Predictions of a model fitted to DFT for real and hypothetical materials (not first-principles results)

| Compound | Symmetry | System | Theory | Remark | Result |
|---|---|---|---|---|---|
| CdTe | #186 | lithium at the cadmium position (Li(Cd)) | ML-r2SCAN+rVV10 with HSE06 band edges | further charges may be stable | (−/0) level relative to the valence band maximum 0.07 eV |
| amorphous 47HfO2·34WO3·13GeO2·6TiO2 | - | - | ML-r2SCAN+rVV10 | a learned potential made the glass | formation energy E_f -2.84 eV atom⁻¹ |
| CaNi2(PO4)2(01-1) | #2 | from the bulk band edges | ML-HSE | - | IP 8.10 eV |
| monolayer BiOBr on CuZn(110) | - | - | ML-r2SCAN+rVV10 | - | work of adhesion W_adh for rigid separation 0.31 J/m2 |
| interface of MgTe with HgMgTe (Hg fraction 0.5625) on CdTe(110) | - | - | ML-HSE06 with spin–orbit coupling | this method failed a lab check | conduction band offset E_c(Hg0.5625Mg0.4375Te) − E_c(MgTe) -1.26 eV |
| interface of SiGe (Ge fraction 0.84375) with SiGe (Ge fraction 0.71875) on Si0.375Ge0.625(001) | - | - | ML-HSE06 with spin–orbit coupling | this method failed a lab check | valence band offset E_v(Si0.15625Ge0.84375) − E_v(Si0.28125Ge0.71875) 0.14 eV |
| ZnTi6N4(0001) | #164 | - | ML-RPBE | - | RPBE E_ad(OH) -2.30 eV |
| Si5H8ON2F4(111) | #15 | - | ML-r2SCAN+rVV10 | - | IP 7.04 eV |